Estimated by a model fitted to DFT

Crystal; Theory; Remark; Interface separation energy [J/m²]
cubic BaMoO3(111)/perovskite Ti3AlC(100); ML-estimated r2SCAN+rVV10; -; 2.6
fcc Ac(111)/hexagonal ZrNi3(10-10); ML-estimated r2SCAN+rVV10; -; 3.1
orthorhombic PdGe(011)/monoclinic SrGeO3(11-1); ML-estimated r2SCAN+rVV10; this method failed a lab check: work of separation; 0.6
C15 LuIr2(111)/hexagonal Ta3AlC2(0001); ML-estimated r2SCAN+rVV10; -; 5.8